Estimates, from a fitted model

K1.9Na0.1ZnCl4 possesses an ML-estimated fundamental gap of 5.73 eV.
ML-estimated E_g of CaGdBe2N3 at 300 K: 2.17 electron-volts